Estimates, from a fitted model

For each compound: ML-estimated fundamental band gap [electron-volts]; ML-estimated mean atomic volume [Å³]; ML-estimated Debye temperature Θ_D [K]; ML-estimated thermal conductivity [W/(m K)]; ML-estimated heat of formation [eV/atom]
GdBi(SbO4)2 = 3.26, 13.17, 390, 2.4, -2.08
K2SrGeS4 = 3.76, 26.2, 240, 1.3, -1.46
P4/mmm La2YClO4 = 4.81, 17.63, 350, 3.1, -3.69
Be0.1Mg0.9SiN2 = 5.77, 10.41, 900, 14, -1.39
Mg2SiTeO6 (R3, No. 146) = 5.06, 12.08, 490, 2.5, -2.53
Li2CaBr4 = 6.77, 26.0, 210, 1.0, -2.06
K2Pb3C3O9Br2 (P63/mmc, No. 194) = 4.01, 17.14, 220, 0.9, -1.57
Rb2Ti2MnSe6 = 0.69, 27.5, 180, 0.71, -1.29
Li2ZnTiO4 = 4.07, 10.46, 540, 3.4, -2.60
BaNiSO = 1.03, 19.01, 280, 2.4, -1.79
Hf0.09Ti0.91Se2 (P-3m1, No. 164) = 0.07, 21.9, 230, 3.2, -1.24
La0.7Ga0.3N = 2.17, 15.85, 380, 3.0, -1.33
La3NdSe6 = 1.53, 27.3, 240, 1.0, -2.22
Ba3In2WO9 = 3.39, 14.35, 410, 3.3, -2.65
Na1.9K0.1CdGe2S6 = 2.76, 24.1, 220, 1.1, -0.82
Gd1.96La0.04FeCrO6 = 1.96, 11.50, 480, 3.5, -2.98
Na6AsS5I = 2.51, 24.7, 240, 0.9, -1.08
In2B(AsO4)3 = 4.25, 13.05, 370, 4.4, -1.75
Ni0.92Cu0.08F2 = 5.00, 11.00, 450, 7.0, -2.24
Al0.91In0.09Sb0.44As0.56 = 1.61, 25.7, 320, 8, -0.40
NaCd4Sb3 = 0.33, 28.3, 140, 1.0, -0.18
Rb2In3CuSe6 = 1.59, 30.1, 170, 0.74, -0.88
CeTlS3 = 1.70, 25.6, 200, 1.1, -1.37
K3Sb(AsSe4)2 (C2/c, No. 15) = 1.58, 30.3, 150, 0.66, -0.60